Machine-learning estimates, not calculations

| Crystal | Functional | Remark | Work of separation W_sep [J/m²] |
|---|---|---|---|
| hexagonal BaAgSb (10-10) with a cubic AlAs (110) overlayer | ML-predicted r²SCAN+rVV10 | - | 0.64 |
| tetragonal K2UO4 (001) with a hexagonal AuSn (0001) overlayer | ML-predicted r²SCAN+rVV10 | this method failed a lab check: work of separation | 0.33 |
| cubic ZrW2 (111) with a hexagonal Nb2AlC (0001) overlayer | ML-predicted r²SCAN+rVV10 | - | 6.36 |
| Pd(111) on CaTiO3(001) (orthorhombic perovskite structure) | ML-predicted r²SCAN+rVV10 | this method failed a lab check: a work of adhesion's change between two substrates | 1.18 |
| cubic Ni (110) with a hexagonal TaB2 (10-11) overlayer | ML-predicted r²SCAN+rVV10 | - | 3.71 |
| monoclinic AlNbO4 (001) with a cubic Pd (111) overlayer | ML-predicted r²SCAN+rVV10 | this method failed a lab check: work of separation | 0.94 |
| cubic Al (100) with a cubic ZrMo2 (100) overlayer | ML-predicted r²SCAN+rVV10 | - | 4.09 |
| orthorhombic Cr3C (010) with a cubic NbC (100) overlayer | ML-predicted r²SCAN+rVV10 | - | 4.62 |
| cubic Rh (111) with a tetragonal MoSi2 (001) overlayer | ML-predicted r²SCAN+rVV10 | - | 5.21 |
| monoclinic Pd5B2 (100) with a cubic NiMnSb (111) overlayer | ML-predicted r²SCAN+rVV10 | - | 3.41 |
| cubic LiH (100) with a cubic ThSe (100) overlayer | ML-predicted r²SCAN+rVV10 | this method failed a lab check: work of separation | 0.34 |
| orthorhombic SrHfO3 (010) with a cubic PtAs2 (100) overlayer | ML-predicted r²SCAN+rVV10 | - | 0.98 |
| cubic ThRh3 (100) with a tetragonal Ta2B (001) overlayer | ML-predicted r²SCAN+rVV10 | - | 6.48 |
| orthorhombic Cu2GeTe3 (010) with a cubic Al (111) overlayer | ML-predicted r²SCAN+rVV10 | - | 0.86 |
| trigonal ZrTe2 (0001) with a hexagonal Er (0001) overlayer | ML-predicted r²SCAN+rVV10 | - | 1.9 |
| Fd-3m Gd2Ti2O7(110) on F-43m CdS(110) | ML-predicted r²SCAN+rVV10 | - | 0.59 |
| Ca (111) on top of TiO2-ended SrTiO3 (001) (cubic perovskite type) | ML-predicted r²SCAN+rVV10 | this method failed a lab check: a work of adhesion's change between two substrates | 2.44 |
| cubic LuIr2 (110) with a cubic HoTl (110) overlayer | ML-predicted r²SCAN+rVV10 | - | 3.64 |
| Ti (0001) on top of Al-ended Ti3AlC2 (0001) (312 MAX type) | ML-predicted r²SCAN+rVV10 | this method has passed no lab check, and failed one on pairs that react | 3.73 |
| rhombohedral CuRhO2 (10-14) with a cubic PdSb2 (110) overlayer | ML-predicted r²SCAN+rVV10 | this method failed a lab check: work of separation | 1.88 |
| orthorhombic CaNb2O6 (010) with an orthorhombic FeP2 (010) overlayer | ML-predicted r²SCAN+rVV10 | - | 1 |
| orthorhombic CaSO4 (001) with an orthorhombic TiSi (001) overlayer | ML-predicted r²SCAN+rVV10 | this method failed a lab check: work of separation | 0.49 |
| orthorhombic Sb2Se3 (100) with a tetragonal Nb4O5 (100) overlayer | ML-predicted r²SCAN+rVV10 | this method failed a lab check: work of separation | 2 |
| trigonal AgScSe2 (0001) with a tetragonal Sn (101) overlayer | ML-predicted r²SCAN+rVV10 | this method failed a lab check: work of separation | 1.12 |
| Cd (0001) on top of Nb-ended Nb2AlC (0001) (211 MAX type) | ML-predicted r²SCAN+rVV10 | this method has passed no lab check, and failed one on pairs that react | 3.26 |
| In (101) on top of Ta2C (01−12) (anti-CdI2 type) | ML-predicted r²SCAN+rVV10 | this method has passed no lab check, and failed one on pairs that react | 2.76 |
| orthorhombic Ca2SiO4 (100) with a hexagonal LiPd (10-10) overlayer | ML-predicted r²SCAN+rVV10 | this method failed a lab check: work of separation | 1.32 |
| tetragonal WSi2 (101) with an orthorhombic SrSn (111) overlayer | ML-predicted r²SCAN+rVV10 | - | 1.53 |
| orthorhombic PdSi (111) with a hexagonal NbSi2 (10-10) overlayer | ML-predicted r²SCAN+rVV10 | - | 3.01 |
| cubic BeTe (100) with a cubic Au (100) overlayer | ML-predicted r²SCAN+rVV10 | this method failed a lab check: work of separation | 1.37 |
| tetragonal Nb4N5 (100) with a hexagonal Tl (10-11) overlayer | ML-predicted r²SCAN+rVV10 | - | 1.12 |
| rhombohedral MgPSe3 (0001) with a cubic LaMg2 (111) overlayer | ML-predicted r²SCAN+rVV10 | this method failed a lab check: work of separation | 2.33 |